Output of a DFT surrogate for possibly hypothetical materials.

[ML-r²SCAN+rVV10] 2L-Ba₂S₅ (remark: this method failed a lab check): work of separation = 0.325 J m-2
[ML-r²SCAN+rVV10] 2L-CdC₂S₂O₆F₆ (remark: this method failed a lab check): work of separation = 0.135 J m-2